Machine-learning estimates, not calculations

Within surrogate DFT-HSE06, Cl on the N site paired with Mo on the B site in h-boron nitride (remark: shallow levels aren't counted) is found to have a transition level ε(2+/+) measured from the VBM of 1.77 eV.

Ga on Al's site next to Si on Al's site in rhombohedral LaAlO3 (space group R-3c) was studied in estimated DFT-HSE06, where its pairing energy (Fermi level in the middle of the gap, isolated defects minus complex) equals 0.09 eV.

Within ML-predicted DFT-r2SCAN, migration of the Pd interstitial in zinc-blende ZnTe (net charge 0) is found to have a migration barrier of 0.39 eV.

N on the O site paired with the Cr interstitial in rutile titanium dioxide was studied in estimated DFT-HSE06, where its pairing energy (neutral pair from neutral constituents, isolated defects minus complex) equals 2.19 eV.

La on the Sn site paired with the Cu interstitial in rutile tin dioxide was studied in surrogate DFT-HSE06 (remark: shallow levels aren't counted), where its transition level ε(+/0) measured from the VBM equals 1.97 eV.

Migration of the I<sub>O</sub>–V<sub>O</sub> pair in monoclinic hafnium oxide (triply positive) was studied in ML-DFT-HSE06, where its migration barrier equals 2.7 eV.

Within ML-predicted DFT-r2SCAN, migration of the Sb interstitial in corundum alumina (triply positive) is found to have a migration barrier of 3.18 eV.

C migration by the interstitial mechanism in SiO2 (space group P3221) (α-quartz, charge -2) was studied in estimated DFT-r2SCAN, where its migration barrier equals 2.06 eV.